Rough figures, taken from calculations and perturbed at random

Within approximate HSE, Ba on Hf's site next to interstitial H in monoclinic HfO2 (P21/c) (remark: the host may rearrange around Ba_Hf–H_i(+1); the host may rearrange around Ba_Hf(0)) is found to have a binding energy (positive if they attract) (Ba_Hf(0) + H_i(+1) → Ba_Hf–H_i(+1)) of 0.52 eV.